Pd2GeSi (space group Pmc21) | ML-r²SCAN (remark: without LO-TO splitting) | highest phonon wavenumber at q = 0 (without LO–TO splitting) 337 1/cm
ScPd₂Sb (space group Fm3̄m) | ML-r²SCAN (remark: without LO-TO splitting) | highest phonon wavenumber at q = 0 (without LO–TO splitting) 191 1/cm
K₂CaBr₄ (space group Pbam) | ML-r²SCAN (remark: without LO-TO splitting) | highest phonon wavenumber at q = 0 (without LO–TO splitting) 206 1/cm
Li2AlCrO4 (space group P2/m) | ML-r2SCAN+U (remark: without LO-TO splitting) | highest phonon wavenumber at q = 0 (without LO–TO splitting) 688 1/cm